Estimates, from a fitted model

Columns: ML-estimated enthalpy of formation ΔH_f [eV/atom]; ML-estimated volume per atom [Å³]; ML-estimated bulk modulus [GPa]; ML-estimated hardness [GPa]; ML-estimated isotropic shear modulus [GPa]
Cs0.06Rb2.94TlF6 -2.6, 20.2, 30.1, 1.0, 12
NBr3 0.20, 29.6, 8.0, 0.56, 5.0
LiAlNi2 -0.41, 11.48, 123, 3.3, 61
Ag8GeO6 -0.51, 15.07, 83, 2.1, 17
YbCd2O4 -2.2, 13.51, 133, 6.0, 43
K2Ti3O7 -3.1, 13.65, 98, 5.2, 47
CdH8O4F2 -1.3, 8.97, 28.8, 0.9, 13
SrRu 0.12, 29.3, 41.6, 1.9, 17
HoOs2 -0.31, 17.68, 225, 8, 79
YbSBr (space group R-3m) -2.2, 27.1, 27.5, 2.0, 16
CeBrO -3.3, 21.3, 53, 3.4, 31
ScSb2 -0.70, 24.2, 65, 2.9, 37
BaLi2O2 -2.4, 13.86, 71, 3.5, 41
K6Sr4Ca5S12 -2.0, 27.8, 36.8, 1.4, 20
Ta3Mg 0.05, 18.49, 149, 5.1, 57
Na3Ca6As2Br9 -2.0, 29.8, 25.7, 1.4, 17
Ag1.62Ni0.38O -0.41, 13.88, 102, 1.8, 22
CsPt2 -0.13, 25.3, 74, 2.0, 24
Rb4HgCl6 -1.9, 32.2, 14.6, 0.42, 6.4
Cu0.0035Tl0.3465RuO2 -1.0, 12.29, 150, 7.8, 47
SbPt2 (space group P6/mmm) -0.36, 17.59, 179, 3.4, 37
V0.4P0.6S1.043 -0.67, 18.73, 35.0, 3.2, 25
Pt2Ti -0.8, 15.21, 218, 4.2, 90
Ca4I6O -2.1, 33.8, 19.6, 1.0, 10
O7SiTa2 (space group P-1) -3.0, 12.51, 129, 11, 80
Li3InN2 -0.49, 10.13, 89, 6.1, 73
iron trialuminide -0.28, 14.74, 108, 6.2, 77
Bi8S9 -0.31, 26.5, 40.9, 1.1, 19
Li3TlN2 -0.24, 11.09, 68, 3.7, 48
ZnCo -0.11, 12.38, 147, 2.8, 61
Ca2Zr7O16 -3.7, 12.33, 170, 13, 90